Learned estimates of DFT results.

At the ML-r2SCAN+rVV10 level, a film of Rh(111) on K-terminated cubic perovskite-type KMgF3(001) (remark: this method failed a lab check) shows an ideal work of separation of 0.38 J m⁻². According to ML-r2SCAN+rVV10, a film of Mg(0001) on V-terminated A15-type V3Si(111) (remark: this method failed a lab check) has an ideal work of separation of 2.25 J m⁻². According to ML-r2SCAN+rVV10, Sn(100) on ZrO2(001) (tetragonal zirconia structure) (remark: this method failed a lab check) has an ideal work of separation of 0.46 J m⁻². At the ML-r2SCAN+rVV10 level, CuAu(101) on Ta-ended TaN(0001) (ε-TaN structure) (remark: this method failed a lab check) shows an ideal work of separation of 4.48 J m⁻². According to ML-r2SCAN+rVV10, a film of Na(110) on wurtzite-type ZnO(10−10) (remark: this method failed a lab check) has an ideal work of separation of 1.04 J m⁻². According to ML-r2SCAN+rVV10, Ir(001) on NaCl(001) (rock salt structure) (remark: this method failed a lab check) has an ideal work of separation of 0.55 J m⁻². At the ML-r2SCAN+rVV10 level, Ca(111) on BaO-ended BaTiO3(001) (cubic perovskite structure) (remark: this method failed a lab check) shows an ideal work of separation of 0.90 J m⁻². According to ML-r2SCAN+rVV10, a film of Ba(110) on TiSi2(111) (C54 type) (remark: this method failed a lab check) has an ideal work of separation of 1.76 J m⁻².